| formula | space group | theory | localized surface plasmon resonance quality factor −ε1/ε2 at 633 nm |
|---|---|---|---|
| CaYPt₂Si₂ | P3̄m1 | ML-r²SCAN | 0.8 |
| AuCo₅Ga₂ | Pbam | ML-r²SCAN | 0.4 |
| Zr₆ZnAgPd₂Pt₂ | P4/mmm | ML-r²SCAN | 0.6 |
| La₂Pd₆Si₃ | P6̄2m | ML-r²SCAN | 0.1 |
| LaCu₂Zn₄ | I4̄m2 | ML-r²SCAN | 0.3 |
| Gd₂Cu₂Tl | P4/mbm | ML-r²SCAN | 0.1 |
| Pt4AlSi3 | Pm | ML-r²SCAN | 0.0 |
| YSc₂Ru | P4mm | ML-r²SCAN | 0.0 |
| La₅Mn₂Sn | I4/mcm | ML-r²SCAN | 0.3 |
| Ca5Ni4 | C2/m | ML-r²SCAN | 0.2 |
| TiMn3Cu3Sb6 | Immm | ML-r²SCAN | 0.1 |
| BaAl2In2 | I4/mmm | ML-r²SCAN | 0.1 |
| Cr₁₄Ga₃W₇ | I4/m | ML-r²SCAN | 0.0 |
| Pd₅GaSe₂ | I4/mmm | ML-r2SCAN+rVV10 | 0.1 |
| Ga3Rh | P21/m | ML-r²SCAN | 0.1 |
| Cu₁₀GaSb₆ | P3̄1m | ML-r²SCAN | 0.5 |
| Ba6RhPdIn | P312 | ML-r²SCAN | 0.3 |
| La₄AuAg₁₂ | Im3̄m | ML-r²SCAN | 0.8 |
| ScPd₂In₇ | I4/mmm | ML-r²SCAN | 0.4 |
| Pd₄Ag | R3̄m | ML-r²SCAN | 0.7 |
| LaCu₃ | I4/mmm | ML-r²SCAN | 0.5 |
| PtCuAl₄ | P6/m | ML-r²SCAN | 0.7 |
| Be₄AlFe₄Pd₆ | P31m | ML-r²SCAN | 0.3 |
| Ti₄Ni₂Al₅ | P2/m | ML-r²SCAN | 0.1 |
| LiMg₂ZrAu₁₀ | P1̄ | ML-r²SCAN | 0.5 |
| Hf₈Rh₂Ni₃ | Pbcm | ML-r²SCAN | 0.0 |
| Ca₅YMgFe₃ | R3̄m | ML-r²SCAN | 0.5 |
| Ba₁₂Ti₆Zn₃Ag₂Au₁₅ | P6₃/mmc | ML-r²SCAN | 0.2 |
| Mg₃Ta₂Ti₂ | Cmmm | ML-r²SCAN | 0.4 |
| TaFe₂Pd₄Au₄ | Fm3̄ | ML-r²SCAN | 0.1 |
| Pd₃Zr₂C₂ | Cmmm | ML-r²SCAN | 0.0 |
| Mg₆CoGa₆ | Immm | ML-r²SCAN | 0.4 |